# ML estimates

- I41/amd Mg2NF(001) on P42/nmc HgI2(001): ML-r²SCAN+rVV10 with HSE06 band edges valence-band offset (Mg2NF minus HgI2) 0.98 eV
- P63/mmc BN(0001) on P4mm BaTiO3(100): ML-r²SCAN+rVV10 with HSE06 band edges valence-band offset (BN minus BaTiO3) 0.59 eV